{"formula": "PdCrSe₃", "sg": "P-1", "xc": "ML-HSE06", "predicted energy gap [eV]": 0.00}
{"formula": "PtSn2", "sg": "Fm-3m", "case": "(331) surface", "xc": "ML-PBEsol", "work function Φ [eV]": 4.45}